Rough figures, taken from calculations and perturbed at random

ferroelectric orthorhombic HfO<sub>2</sub>, oxygen vacancy defect complexed with an yttrium substitutional on hafnium (Vac<sub>O</sub>–Y<sub>Hf</sub>)
functional: approximate HSE06
association energy (Y<sub>Hf</sub><sup>-1</sup> + Vac<sub>O</sub><sup>0</sup> ⇌ (Y<sub>Hf</sub>–Vac<sub>O</sub>)<sup>-1</sup>, isolated defects minus complex): -0.34 eV

monoclinic ZrO<sub>2</sub> (P2<sub>1</sub>/c), titanium substitutional on zirconium complexed with a magnesium substitutional on zirconium (Ti<sub>Zr</sub>–Mg<sub>Zr</sub>)
functional: approximate HSE06
remark: the host may rearrange around Mg_Zr–Ti_Zr(+1); the host may rearrange around Mg_Zr(+1)
association energy (Mg<sub>Zr</sub><sup>+1</sup> + Ti<sub>Zr</sub><sup>0</sup> ⇌ (Mg<sub>Zr</sub>–Ti<sub>Zr</sub>)<sup>+1</sup>, isolated defects minus complex): -0.03 eV

4H-SiC (P63mc), Ga on Si's site next to vanadium (V, which isn't a vacancy) on Si's site
functional: approximate HSE06
association energy (Ga<sub>Si</sub><sup>-1</sup> + vanadium<sub>Si</sub><sup>-1</sup> ⇌ (Ga<sub>Si</sub>–vanadium<sub>Si</sub>)<sup>-2</sup>, isolated defects minus complex): -0.54 eV